Rough figures, taken from calculations and perturbed at random

hexagonal La2O3 (P-3m1, No. 164), germanium–germanium defect pair (Ge_La–Ge_La) by approximate HSE06 -> transition level ε(0/−2) measured down from the CBM 1.43 eV
monoclinic HfO2 (P21/c), La on Hf's site next to interstitial F by approximate HSE06 (remark: the host may rearrange around La_Hf–F_i(0)) -> transition level ε(0/−2) measured down from the CBM 3.19 eV
ordered Hf0.5Zr0.5O2 (Pc, No. 7), hydrogen–tungsten defect pair (H_i–W_Hf), an ordered alloy by approximate HSE06 -> transition level ε(+1/0) measured down from the CBM 2.34 eV
corundum (Al2O3), chlorine–carbon defect pair (Cl_O–C_O) by approximate HSE06 -> transition level ε(+1/0) measured down from the CBM 4.75 eV
alpha-quartz SiO2 (P3221), S on O's site by approximate HSE06 -> transition level ε(+1/0) measured down from the CBM 6.38 eV
w-AlN, hafnium–hafnium defect pair (Hf_Al–Hf_Al) by approximate HSE06 -> transition level ε(−1/−2) measured down from the CBM -0.07 eV